Rough figures, taken from calculations and perturbed at random.

At the approximate r²SCAN+rVV10 with HSE06 band edges level, the ΔE<sub>v</sub> (PtTe<sub>2</sub> relative to LaOCl) for monolayer LaOCl stacked on monolayer PtTe<sub>2</sub> (remark: this method failed a lab check: barrier for holes) is about 3.48 eV.
With approximate HSE06, the (0/−1) thermodynamic transition level below the conduction band edge for N on Se's site next to N on Se's site in 2H-WSe2 (P63/mmc) (remark: N_Se–N_Se(-1) has its parts in two layers) is 1.00 eV.
In this work, the hole injection barrier for amorphous Dy0.9Zr0.1O1.55 on GaN (remark: a learned potential made the glass; 4f levels left out) at the approximate r²SCAN with hybrid band edges level is about 1.40 eV.
Density functional theory with approximate r²SCAN+rVV10 with HSE06 band edges puts the ΔE<sub>v</sub> (BiClTe relative to SnS) for monolayer SnS stacked on monolayer BiClTe (remark: this method failed a lab check: barrier for holes) at -1.09 eV.
Using approximate r²SCAN, we find that the max. E<sub>TS</sub> over solute jumps for migration of the W<sub>Ti</sub>–Vac<sub>Ti</sub> pair in rock-salt titanium nitride is about 4.26 eV.
In approximate r²SCAN+rVV10, the work of separation associated with R-3m MgCN2(01-12) on Pnma SrCaGe(001) is about 0.7 J m⁻².
The approximate HSE06 value of the ΔE<sub>seg</sub> (bulk Si → interface) for a substitutional Be impurity (Ge or Si site) at the Si<sub>0.75</sub>Ge<sub>0.25</sub>-on-Si(110) interface (1.19×10¹⁴/cm²) (remark: the alloy is an ordered stand-in) is about -0.31 eV.
Using approximate r²SCAN (VASP, relaxed), we find that the segregation energy relative to the bulk for Si-site B at the junction of amorphous Ti<sub>0.50</sub>Si<sub>0.50</sub> with Si (sample no. 9, layer 2, site no. 1, local environment: 2 Ti, 4 Si) is about -0.95 eV.
